| crystal | symmetry | case | functional | remark | result |
|---|---|---|---|---|---|
| CrO(PO<sub>4</sub>) | Pnma | at T = 300 K | ML-r²SCAN+U | - | lattice thermal conductivity without isotope scattering 4.7 W m⁻¹ K⁻¹ |
| Li3VO4 | Pmn21 | neutral O vacancy, O-rich | ML-r2SCAN | - | formation enthalpy 5.73 eV |
| Cs2GaInSe4 | C2 | - | ML-HSE06 | - | estimated energy band gap 3.12 eV |
| Rb<sub>2</sub>HfI<sub>5</sub>Br | I4mm | - | ML-r²SCAN+rVV10 | - | hole effective mass m<sub>p</sub>* 0.86 m₀ |
| In<sub>0.5625</sub>Ga<sub>0.4375</sub>As<sub>0.0625</sub>Sb<sub>0.9375</sub>/In<sub>0.0625</sub>Al<sub>0.75</sub>Ga<sub>0.1875</sub>Sb heterostructure, coherently strained to (001)-oriented AlSb | - | - | ML-HSE06 with spin–orbit coupling | this method failed a lab check | valence band offset E<sub>v</sub>(In<sub>0.5625</sub>Ga<sub>0.4375</sub>As<sub>0.0625</sub>Sb<sub>0.9375</sub>) − E<sub>v</sub>(In<sub>0.0625</sub>Al<sub>0.75</sub>Ga<sub>0.1875</sub>Sb) 0.43 eV |
| Ho<sub>2</sub>Ti<sub>2</sub>O<sub>7</sub> | C2/m | - | ML-r2SCAN | - | hole effective mass m<sub>p</sub>* 2.33 m₀ |
| Ti2CrNi2Ga | P-3m1 | - | ML-r2SCAN | - | estimated energy band gap 0.00 eV |
| Be<sub>2</sub>GeS<sub>4</sub> | P6<sub>3</sub> | - | ML-HSEsol | - | high-frequency relative permittivity 5.43 |
| Fe–Cr–B amorphous alloy (59 at.% Fe, 7 at.% Cr and 34 at.% B) | - | - | ML-r2SCAN | a learned potential made the glass | mass density 6.99 g/cm3 |
| Sn(100) bonded to Ca-terminated CaZrO<sub>3</sub>(010) | - | - | ML-r²SCAN+rVV10 with HSE06 band edges | - | Schottky barrier Φ<sub>n</sub> 1.70 eV |
| PbGa<sub>2</sub>O<sub>4</sub> | Ama2 | - | ML-r2SCAN | - | shear modulus of elasticity 31.4 GPa |
| RbYTl<sub>2</sub>Cl<sub>6</sub> | R3 | - | ML-HSE06 | - | estimated energy band gap 5.32 eV |
| P4<sub>2</sub>/mnm MgF<sub>2</sub>(101) on an I4/mcm TlInTe<sub>2</sub>(110) substrate | - | - | ML-r²SCAN+rVV10 with HSE06 band edges | - | valence band offset E<sub>v</sub>(MgF<sub>2</sub>) − E<sub>v</sub>(TlInTe<sub>2</sub>) -5.97 eV |
| CuSiS3 | Pmma | Cu and Si on each other's sites, charge: 0 | ML-r²SCAN+rVV10 | - | energy required to interchange two atoms on nearby lattice sites 1.84 eV |
| CoSi<sub>2</sub>(110)–1L-Sb<sub>2</sub>Te<sub>3</sub> interface | - | - | ML-r²SCAN+rVV10 with HSE06 band edges | this method failed a lab check | Schottky barrier Φ<sub>n</sub> -0.12 eV |
| SnThO<sub>3</sub> | R-3 | (11-23) face, from the bulk band edges | ML-r²SCAN+rVV10 | - | ionization potential 4.85 eV |
| W | P6/mmm | dilute Al solute | ML-r2SCAN | - | E<sub>sol</sub> relative to the pure solute element 0.10 eV |
| film of C2/m TaAs<sub>2</sub>(100) on F-43m YNiSb(110) | - | - | ML-r²SCAN+rVV10 | this method failed a lab check | interfacial work of separation 2.10 J/m^2 |
| SrMn<sub>2</sub>(P<sub>2</sub>O<sub>7</sub>)<sub>2</sub> | P-1 | - | ML-r²SCAN+U | - | hole effective mass m<sub>p</sub>* 5.9 m₀ |
| Zn(0001) bonded to Al<sub>2</sub>SiO<sub>5</sub>(101) | - | - | ML-r²SCAN+rVV10 | this method failed a lab check | interfacial work of separation 0.47 J/m^2 |
| GaP<sub>0.3125</sub>As<sub>0.6875</sub>/AlP heterostructure, coherently strained to (001)-oriented Si | - | - | ML-HSE06 with spin–orbit coupling | this method failed a lab check | conduction band offset E<sub>c</sub>(AlP) − E<sub>c</sub>(GaAs<sub>0.6875</sub>P<sub>0.3125</sub>) -0.50 eV |
| TaTiIn<sub>2</sub>N<sub>2</sub> | C2 | - | ML-r2SCAN | - | estimated energy band gap 0.00 eV |
| Pt5AlP | P4/mmm | (101) surface | ML-r2SCAN | - | work function φ 4.91 eV |
| Sc<sub>3</sub>AsS | P2<sub>1</sub>/m | (10-1) face | ML-r²SCAN+rVV10 | - | γ<sub>surf</sub> 1.14 J/m^2 |
| Ge<sub>11</sub>H<sub>6</sub>Na<sub>2</sub>N<sub>6</sub>O | Ima2 | - | ML-r²SCAN+rVV10 | - | hole effective mass m<sub>p</sub>* 1.26 m₀ |
| U<sub>2</sub>N<sub>2</sub>S | P-3m1 | (0001) face | ML-r2SCAN | - | work function φ 4.87 eV |
| CaZn3Al2 | P63/mmc | (10-10) surface | ML-r2SCAN | - | work function φ 3.40 eV |
| YMoO<sub>4</sub> | Cmcm | (110) face, from the bulk band edges | ML-r²SCAN+U | - | ionization potential 5.64 eV |
| ScSiS3 | R-3 | - | ML-r²SCAN+U and PBEsol+U | - | static relative permittivity 11.3 |
| amorphous Co69Mo25N6 | - | - | ML-r2SCAN | a learned potential made the glass | mass density 9.24 g/cm3 |
| Cmce Ba5Sb4(100) on P-4m2 CdZnTe2(100) [zincblende (110)], fit 2 | - | - | ML-r²SCAN+rVV10 | this method failed a lab check | interfacial work of separation 0.86 J/m^2 |
| Ca<sub>2</sub>Cu<sub>2</sub>NiF<sub>12</sub> | P-1 | - | ML-r²SCAN+U and HSE06 | - | static relative permittivity 7.3 |